Formula & Space group & Functional & Result \\
\hline
Mg$_{2}$Mn$_{3}$O$_{8}$ (magnesium manganese oxide) & #31 & ML-r2SCAN+U and PBEsol+U & ε$_{∞}$ 6.06 \\
Cs$_{2}$Y$_{3}$BO$_{4}$N$_{2}$ & #166 & ML-r²SCAN & r2SCAN electronic dielectric constant 3.93 \\
Ho$_{8}$In$_{3}$B$_{21}$O$_{48}$ & #160 & ML-HSE & ε$_{∞}$ 3.12 \\
Mg2LaCr3Se8 & R-3m & ML-HSE & ε$_{∞}$ 7.34 \\
Ca2RuO5 & I4mm & ML-r²SCAN & ε$_{∞}$ 4.04 \\
MgGe$_{2}$O$_{5}$ & #2 & ML-HSE & ε$_{∞}$ 3.38 \\
Co8Sb7AsO24 & R3c & ML-r2SCAN+U and PBEsol+U & ε$_{∞}$ 5.25 \\
Nd$_{2}$MnTiO$_{6}$ (neodymium manganese titanium oxide) & #14 & ML-r²SCAN & r2SCAN electronic dielectric constant 5.33 \\
Ca6TiAl6FeBiO20 & R3 & ML-HSE06, on the structure from r2SCAN+U & ε$_{∞}$ 3.57 \\
SrCoRuO6 & P312 & ML-HSE & ε$_{∞}$ 7.46 \\
C$_{5}$H$_{5}$AgO$_{4}$ & #4 & ML-r2SCAN+U and HSE06 & ε$_{∞}$ 2.77 \\
Mg$_{4}$Nb$_{2}$WO$_{12}$ (magnesium niobium tungsten oxide) & #148 & ML-HSE & ε$_{∞}$ 4.31 \\
LiBe$_{3}$NOF$_{8}$ & #146 & ML-r²SCAN & r2SCAN electronic dielectric constant 1.86 \\
LuPO$_{4}$ (lutetium phosphate) & #141 & ML-HSEsol & ε$_{∞}$ 3.03 \\
Ba$_{2}$FeTaO$_{6}$ (barium iron tantalate) & #194 & ML-PBEsol+U, on the structure from r2SCAN & ε$_{∞}$ 5.66 \\
LaPaO$_{4}$ (lanthanum protactinium oxide) & #57 & ML-r²SCAN & ε$_{∞}$ 4.89 \\
ZnHfN$_{2}$ (zinc hafnium nitride) & #122 & ML-HSE & ε$_{∞}$ 5.81 \\
Tm$_{3}$AlGaAsO$_{10}$ & #166 & ML-HSE & ε$_{∞}$ 3.85 \\
RaSrNb$_{3}$V$_{3}$O$_{18}$ & #20 & ML-r2SCAN and HSE06 & ε$_{∞}$ 4.02 \\
Hf$_{3}$Sc$_{4}$Cu$_{4}$O$_{14}$ (hafnium scandium copper oxide) & #2 & ML-r²SCAN & r2SCAN electronic dielectric constant 4.92 \\
Na2Er2Te3O13 & Cmc21 & ML-r²SCAN & r2SCAN electronic dielectric constant 3.60 \\
Na2WO4 & P63/mmc & ML-r²SCAN & r2SCAN electronic dielectric constant 2.58 \\
Ti2BrCl3 & Pmn21 & ML-r2SCAN+U+rVV10 and HSE06 & ε$_{∞}$ 3.49 \\
AuGaS$_{2}$ (gold gallium sulfide) & #166 & ML-r²SCAN & ε$_{∞}$ 8.00 \\